formula & symmetry & functional & result \\
\hline
Pb2Ti2SnO7 & Cmcm & ML-r²SCAN & bulk over shear modulus 1.94 \\
tetragonal Ca2Cu3Zn4B & P-4m2 & ML-r²SCAN & width of hyperbolic range 0.000 eV \\
Sr2RhCu3Sn4 & P-4m2 & ML-r²SCAN & cohesive energy with spin-orbit coupling 3.68 eV/atom \\
monoclinic Ni2Pt8Au & C2/m & ML-r²SCAN & volume 14.8 Å³ per atom \\